Estimates, from a fitted model

For each compound: ML-estimated average volume per atom [Å³/atom]; ML-estimated enthalpy of formation ΔH_f [eV atom⁻¹]; ML-estimated Young's modulus [GPa]; ML-estimated thermal conductivity k [W/(m K)]; ML-estimated Debye temperature [K]
Mg0.09Zn0.91O = 12.07 -1.91 116 14.6 432
K0.97Cs0.03ClF4 = 17.21 -1.52 17.5 0.90 192
K2LiSbCl6 = 27.6 -1.68 20.0 0.52 193
Ba3Ga2Br2O5 = 20.8 -2.68 69 1.69 259
SrBiNO (space group P2_1/c) = 18.66 -1.25 80 2.15 233
NaEuP4O12 = 12.72 -2.71 84 3.34 420
CuP4Cl26Zr4N4O16 = 22.3 -1.41 17.2 1.36 187
NaGdP4O12 = 12.72 -2.79 83 2.59 446